# Values estimated by a neural network (not first-principles results)

We ran ML-hybrid DFT (HSE06) on SrV₅Ir₈ (space group Cm, monoclinic) and found that its predicted band gap is 0.0 eV.
We ran ML-PBE0 on SmHoO₃ (space group Pnma, orthorhombic) (remark: 4f levels left out) and found that its predicted band gap is 7.0 eV.
When Cs2TaTe3 (space group Cmcm) is calculated with ML-hybrid DFT (HSE06), the predicted band gap is 1.1 eV.
When YRhPt₄ (space group Cmmm, orthorhombic) is calculated with ML-hybrid DFT (HSE06), the predicted band gap is 0.0 eV.
We ran ML-hybrid DFT (HSE06) on Ta3C2 (space group R-3m) and found that its predicted band gap is 0.0 eV.
When Ga2ScSbO6 (space group R3) is calculated with ML-hybrid DFT (HSE06), the predicted band gap is 3.9 eV.
We ran ML-hybrid DFT (HSE06) on K3Rh3NpS8 (space group R-3m) and found that its predicted band gap is 2.0 eV.
When Ba₃CaTe₄ (space group Cmmm, orthorhombic) is calculated with ML-GW (G₀W₀@r²SCAN), the predicted band gap is 2.9 eV.
We ran ML-hybrid DFT (HSE06) on Ca₂OClF (space group I4̄m2, tetragonal) and found that its predicted band gap is 5.1 eV.
We ran ML-hybrid DFT (HSE06) on Sr2MnInS5 (space group Imm2) and found that its predicted band gap is 0.6 eV.
When Co₃Ru₄Sn (space group Pmmm, orthorhombic) is calculated with ML-hybrid DFT (HSE06), the predicted band gap is 0.0 eV.
We ran ML-hybrid DFT (HSE06) on Sr₄NiO₅ (space group P3̄m1, trigonal) and found that its predicted band gap is 4.1 eV.
We ran ML-hybrid DFT (HSE06) on Ba₅Ge₃F (space group I4/mcm, tetragonal) and found that its predicted band gap is 0.0 eV.
When Cu₄B₂O₇ (space group Cmc2₁, orthorhombic) is calculated with ML-hybrid DFT (HSE06), the predicted band gap is 3.4 eV.
We ran ML-hybrid DFT (HSE06) on YZrSiO4(PO4) (space group I-4m2) and found that its predicted band gap is 6.2 eV.
When CsNaSe3 (space group Cmc21) is calculated with ML-DD-RSH-CAM with spin-orbit coupling, the predicted band gap is 2.3 eV.
When NaBiTiRuO₆ (space group R3, rhombohedral) is calculated with ML-hybrid DFT (HSE06), the predicted band gap is 1.5 eV.
When MnFe2Cu17AgGe15 (space group Cmmm) is calculated with ML-hybrid DFT (HSE06), the predicted band gap is 0.0 eV.
We ran ML-hybrid DFT (HSE06) on BaReAg₂Cl₄F₄ (space group P1̄, triclinic) and found that its predicted band gap is 3.3 eV.
We ran ML-hybrid DFT (HSE06) on Rb₆SiH₃I₅ (space group P3m1, trigonal) and found that its predicted band gap is 3.9 eV.
When YFe₁₅Si₃Ru (space group Cmmm, orthorhombic) is calculated with ML-hybrid DFT (HSE06), the predicted band gap is 0.0 eV.
We ran ML-hybrid DFT (HSE06) on Lu₃SiSe₂ (space group C2/c, monoclinic) and found that its predicted band gap is 0.0 eV.
We ran ML-hybrid DFT (HSE06) on MnSb₂Se₄ (space group R3̄m, rhombohedral) and found that its predicted band gap is 0.9 eV.
We ran ML-hybrid DFT (HSE06) on PbSrH6F12 (space group R-3) and found that its predicted band gap is 6.0 eV.
We ran ML-hybrid DFT (HSE06) on Fr₂Cs₂Dy₃BiSe₈ (space group C2/c, monoclinic) (remark: 4f levels left out) and found that its predicted band gap is 2.7 eV.
We ran ML-GW (G₀W₀@r²SCAN) on AgInSnSe3 (space group C2) and found that its predicted band gap is 1.4 eV.
We ran ML-GW (G₀W₀@HSE06) on Ag₂₄AuP₇Te₃₂ (space group P1, triclinic) and found that its predicted band gap is 0.8 eV.
When CuCd₂GaTe₄ (space group I4̄2m, tetragonal) is calculated with ML-hybrid DFT (HSE06), the predicted band gap is 1.4 eV.
We ran ML-hybrid DFT (HSE06) on RbZnCuTe2 (space group Cmme) and found that its predicted band gap is 2.3 eV.
We ran ML-hybrid DFT (HSE06) on C₁₇H₁₅ClO₂S (space group P1̄, triclinic) and found that its predicted band gap is 3.9 eV.
When CaZr₂CdSe₆O₂₄ (space group R3c, rhombohedral) is calculated with ML-hybrid DFT (HSE06), the predicted band gap is 5.7 eV.
We ran ML-hybrid DFT (HSE06) on NH₄Mg₂F₅ (space group P2₁/m, monoclinic) and found that its predicted band gap is 8.8 eV.